ML estimates for materials that may not exist:

61MgO·27SiO2·12GeO2 glass by ML-r2SCAN+rVV10 (remark: a learned potential made the glass) → mass density ρ_m 3.17 g/cm^3
amorphous Fe64Ge36 oxynitride with 11% N by ML-r2SCAN+rVV10 (remark: a learned potential made the glass) → mass density ρ_m 4.88 g/cm^3